non-crystalline La₀.₆₆B₀.₃₄O₀.₉₁N₀.₃₉ | ML-r2SCAN+rVV10 (remark: a learned potential made the glass) | Young's modulus E: 72 GPa
ZrFe₃ in P6₃/mmc, #194, (101̄1) surface plane | ML-r2SCAN+rVV10 | surface formation energy: 2.70 J/m2